Estimates, from a fitted model

# ML-estimated forbidden gap [electron volts]; ML-estimated Debye characteristic temperature [K]
NaV4Ag11O16 2.1 218
CsNaSnS3 2.8 181
orthorhombic SrCdSiO4 (Ama2, #40) 4.6 404
CsPbBr2.41Cl0.59 2.5 125
Tl3P0.15Ta0.85S4 2.2 118
RbZnBi 0.12 159
Tb3Gd2SiS7Cl5 3.1 260
Cs0.99K0.01Bi4Te6 0.18 142
NaGeCl3 4.0 182
Si0.96Ge0.04 1.1 598
GdF2 2.4 302
F2 6.1 157
tetragonal NaNdNb2O7 (P4/mmm, #123) 3.5 432
ZnSi0.84Ge0.16Cu2Se4 2.0 271
Na9Li6Sb5 1.4 293
BaCrAg3Au2S7 1.2 178
CuSc1.9Gd0.1O4 2.0 521
hexagonal Ni2H3O4 (P63/mmc, #194) 2.7 474
Rb0.3K0.7Ag3S2 (C2/m) 1.3 181
Ga1.8Co0.2O3 3.9 553
FeSi0.9C0.1O3 3.4 538
ScTlCuS3 1.3 248
Bi2SI1.88P0.12O11 3.8 233
Li2EuGeSe4 2.2 224